Machine-learning estimates, not calculations

Pnma CoB(001) on Pnma Ca2Sn(100) was studied in estimated r²SCAN+rVV10 (remark: this method failed a lab check: work of separation), where its work of separation W_sep equals 2.3 J/m².

Pd2Ge(11-21) grown on trigonal GeO2(10-10) was studied in estimated r²SCAN+rVV10 (remark: this method failed a lab check: work of separation), where its work of separation W_sep equals 2.14 J/m².

Within estimated r²SCAN+rVV10, Pm-3m NdZn(111) on R-3m Pt3Te4(0001) is found to have a work of separation W_sep of 2.06 J/m².

Pnma HfSi(210) on P6/mmm ThNi2(10-11) was studied in estimated r²SCAN+rVV10, where its work of separation W_sep equals 2.87 J/m².

PaAs2(001) grown on Sr2Ru3O10(10-1) was studied in estimated r²SCAN+rVV10, where its work of separation W_sep equals 3.52 J/m².

a film of CuZn(110) on LaInO3(100) (orthorhombic perovskite type) was studied in estimated r²SCAN+rVV10 (remark: this method failed a lab check: a work of adhesion's change between two substrates), where its work of separation W_sep equals 1.23 J/m².

CoAl(110) grown on CuInS2(101) was studied in estimated r²SCAN+rVV10 (remark: this method failed a lab check: work of separation), where its work of separation W_sep equals 1.72 J/m².

Within estimated r²SCAN+rVV10, a film of Cu3Au(111) on Pd-terminated PdCoO2(0001) (delafossite type) (remark: this method has passed no lab check, and failed one on pairs that react) is found to have a work of separation W_sep of 3.87 J/m².

Within estimated r²SCAN+rVV10, RuP2(010) grown on KI(100) is found to have a work of separation W_sep of 0.37 J/m².

CoSi2(111) grown on TiAl3(001) was studied in estimated r²SCAN+rVV10, where its work of separation W_sep equals 3.38 J/m².

Within estimated r²SCAN+rVV10, NiB(111) grown on Y2BiO2(101) is found to have a work of separation W_sep of 1.55 J/m².

Within estimated r²SCAN+rVV10, TaAs(103) grown on Au(100) is found to have a work of separation W_sep of 1.92 J/m².